Approximate values from a learned model for known or invented materials

With ML-r2SCAN, we obtain for amorphous SiO2/HfO2 with an oxide layer of 75% Rb and 25% Sn (remark: a learned potential made the glass; this method failed a lab check; the HfO2 is largely crystalline) a threshold shift of -1.622 V.
With ML-r2SCAN, we obtain for amorphous SiO2/HfO2 with an oxide layer of 75% Zr and 25% Tc (remark: a learned potential made the glass; this method failed a lab check; the HfO2 is largely crystalline) a threshold shift of -0.213 V.
Calculations on a-SiO2/(Pa,In)Ox/a-HfO2 (Pa:In = 75:25 in the interlayer) with ML-r2SCAN (remark: a learned potential made the glass; this method failed a lab check; the HfO2 is largely crystalline) yield a threshold shift of -0.175 V.
Calculations on a-SiO2/(V,Bi)Ox/a-HfO2 (V:Bi = 75:25 in the interlayer) with ML-r2SCAN (remark: a learned potential made the glass; this method failed a lab check; the HfO2 is largely crystalline) yield a threshold shift of -0.370 V.
Calculations on a-SiO2/(Al,Zr)Ox/a-HfO2 (Al:Zr = 50:50 in the interlayer) with ML-r2SCAN (remark: a learned potential made the glass; this method failed a lab check; the HfO2 is largely crystalline) yield a threshold shift of 0.038 V.
Calculations on a-SiO2/(Nb,W)Ox/a-HfO2 (Nb:W = 75:25 in the interlayer) with ML-r2SCAN (remark: a learned potential made the glass; this method failed a lab check; the HfO2 is largely crystalline) yield a threshold shift of -0.226 V.
With ML-r2SCAN, we obtain for a-SiO2/(Na,Ta)Ox/a-HfO2 (Na:Ta = 50:50 in the interlayer) (remark: a learned potential made the glass; this method failed a lab check; the HfO2 is largely crystalline) a threshold shift of -0.982 V.
With ML-r2SCAN, we obtain for a-SiO2/(Ga,Gd)Ox/a-HfO2 (Ga:Gd = 50:50 in the interlayer) (remark: a learned potential made the glass; this method failed a lab check; the HfO2 is largely crystalline) a threshold shift of -0.207 V.
Calculations on a-SiO2/(Ba,Ho)Ox/a-HfO2 (Ba:Ho = 50:50 in the interlayer) with ML-r2SCAN (remark: a learned potential made the glass; this method failed a lab check; the HfO2 is largely crystalline) yield a threshold shift of -0.921 V.
Calculations on a-SiO2/(Ge,Eu)Ox/a-HfO2 (Ge:Eu = 75:25 in the interlayer) with ML-r2SCAN (remark: a learned potential made the glass; this method failed a lab check; the HfO2 is largely crystalline) yield a threshold shift of -0.176 V.
With ML-r2SCAN, we obtain for a-SiO2/(Pr,Dy)Ox/a-HfO2 (Pr:Dy = 75:25 in the interlayer) (remark: a learned potential made the glass; this method failed a lab check; the HfO2 is largely crystalline) a threshold shift of -0.564 V.
With ML-r2SCAN, we obtain for a-SiO2/(Ca,Gd)Ox/a-HfO2 (Ca:Gd = 75:25 in the interlayer) (remark: a learned potential made the glass; this method failed a lab check; the HfO2 is largely crystalline) a threshold shift of -0.781 V.